At the ML-r2SCAN level, the (102) face of hafnium phosphide Hf₃P (Pnma, no. 62) shows a workfunction of 3.64 eV.